Properties predicted by machine learning for known or invented materials

* CaAg(010) (Cmcm)/LaOS(110) (Cmce) interface: ML-r²SCAN+rVV10 (remark: this method failed a lab check) work of separation (WoS) 1.52 J m-2
* Ru host with S solute at T = 600 K: ML-r²SCAN free energy of grain boundary segregation -1.67 eV
* rynersonite (calcium metatantalate): ML-r²SCAN and HSE06 high-frequency dielectric constant 4.26
* AlVO4 in P1: ML-HSE06 with spin-orbit coupling where it matters, over all directions CBM effective mass 8.4 m0
* (010)-oriented calcium orthogermanate surface in Pmn21, #31: ML-r²SCAN+rVV10 E_vac − E_VBM 5.43 eV
* AcVO4 in P21/c, #14, vanadium on the Ac site, in the growth that favours it most: ML-r²SCAN with HSE06 band edges (remark: further charges may be stable) defect formation energy with EF halfway between the VBM and CBM 2.22 eV
* Cs2FeCl4 in I4/mmm, #139: ML-HSE predicted energy gap 3.75 eV
* GdHfAg2 in Cmcm, (010) surface: ML-r²SCAN O adsorption energy (r2SCAN) -2.91 eV